{"compound": "SrNi7O12 (110)", "space_group": "Im-3, No. 204", "method": "an ML model of the study of adsorption in HSE06+D4 (starting from r2SCAN's structures)", "ΔE_ads(OH) at the HSE06-D4 level [eV]": 0.6}